## Ga4O18Si5Zn2 [Cccm, orthorhombic]
ML-r2SCAN results
mean lattice thermal conductivity with one isotope of each element at 300 K by the Boltzmann equation in r2SCAN: 4.2 W/(m K)

## B6Ba3O16Si2 [P-1, triclinic], 300 K
ML-r2SCAN results
isotopically pure lattice thermal conductivity: 3.5 W/(m K)

## La2MgO11Si2Sn2 [R-3, rhombohedral]
ML-r2SCAN results
mean lattice thermal conductivity with one isotope of each element at 300 K by the Boltzmann equation in r2SCAN: 2.29 W/(m K)

## Mg8Pd4Se9S3 [P-1], temperature: 300
ML-r2SCAN results
mean lattice thermal conductivity with one isotope of each element at 300 K by the Boltzmann equation in r2SCAN: 2.04 W/(m K)

## La3InTa4O16 [P1]
ML-r2SCAN results
mean lattice thermal conductivity with one isotope of each element at 300 K by the Boltzmann equation in r2SCAN: 2.58 W/(m K)

## MnNaO4Tl2 [P2_1/m, monoclinic], 300 K
ML-r2SCAN+U results
isotopically pure lattice thermal conductivity: 1.20 W/(m K)

## Be7CdO8 [P3m1, trigonal]
ML-r2SCAN results
mean lattice thermal conductivity with one isotope of each element at 300 K by the Boltzmann equation in r2SCAN: 21.2 W/(m K)

## Hf3ZrFe4Sb8O32 [Cmmm], at 300 K
ML-r2SCAN+U results
isotopically pure lattice thermal conductivity: 11.3 W/(m K)

## Cl6SrTh [Pmma, orthorhombic], 300 K
ML-r2SCAN+rVV10 results
isotopically pure lattice thermal conductivity: 1.35 W/(m K)

## Au2CaIn2Ti [I-42d, tetragonal], temperature: 300
ML-r2SCAN results
mean lattice thermal conductivity with one isotope of each element at 300 K by the Boltzmann equation in r2SCAN: 3.6 W/(m K)

## BaMg2P2 [I4/mmm, tetragonal], temperature: 300
ML-r2SCAN results
mean lattice thermal conductivity with one isotope of each element at 300 K by the Boltzmann equation in r2SCAN: 3.9 W/(m K)

## BaCaMnNiF10 [P-31c], at 300 K
ML-r2SCAN+U results
isotopically pure lattice thermal conductivity: 1.50 W/(m K)

## Ra3Sr3Mg3Sb8As2 [Pc]
ML-r2SCAN+rVV10 results
mean lattice thermal conductivity with one isotope of each element at 300 K by the Boltzmann equation in r2SCAN: 1.15 W/(m K)

## As2Ca2ORa2 [I4/mmm, tetragonal], 300 K
ML-r2SCAN+rVV10 results
isotopically pure lattice thermal conductivity: 3.4 W/(m K)

## GeO4Zn2 [Pnma, orthorhombic], 300 K
ML-r2SCAN results
isotopically pure lattice thermal conductivity: 10.9 W/(m K)

## Ba3O9W2 [R-3m, rhombohedral], 300 K
ML-r2SCAN results
isotopically pure lattice thermal conductivity: 1.76 W/(m K)

## AlBa3N12Sb [P6_3/m, hexagonal], 300 K
ML-r2SCAN results
isotopically pure lattice thermal conductivity: 2.23 W/(m K)

## ZrCd9Te6Rh2S8 [P21/m], at 300 K
ML-r2SCAN+rVV10 results
isotopically pure lattice thermal conductivity: 1.40 W/(m K)

## La2CdNi2O8 [C2/c], at 300 K
ML-r2SCAN results
isotopically pure lattice thermal conductivity: 3.8 W/(m K)

## Ca2GeSe3 [P-3m1], at 300 K
ML-r2SCAN+rVV10 results
isotopically pure lattice thermal conductivity: 1.58 W/(m K)

## B2GeO6Pb [R-3, rhombohedral], temperature: 300
ML-r2SCAN results
mean lattice thermal conductivity with one isotope of each element at 300 K by the Boltzmann equation in r2SCAN: 5.7 W/(m K)

## Ga4O9Y2 [P6_3/mcm, hexagonal], temperature: 300
ML-r2SCAN results
mean lattice thermal conductivity with one isotope of each element at 300 K by the Boltzmann equation in r2SCAN: 5.2 W/(m K)

## Cu6GeMoS8 [P6_3mc, hexagonal], 300 K
ML-r2SCAN results
isotopically pure lattice thermal conductivity: 6.2 W/(m K)

## BiLi4O6Tl [P2/c, monoclinic], 300 K
ML-r2SCAN results
isotopically pure lattice thermal conductivity: 1.94 W/(m K)